These calculated values have been blurred a little, so none is exact

monoclinic O$_2$Zr, F replacing O next to F replacing O (F$_{\mathrm{O}}$–F$_{\mathrm{O}}$) by approximate DFT-HSE06 → E$_{bind}$ ((F$_{\mathrm{O}}$-F$_{\mathrm{O}}$) (q = +2) formed from F$_{\mathrm{O}}$ (q = +1) + F$_{\mathrm{O}}$ (q = +1), positive means attraction) -0.3 eV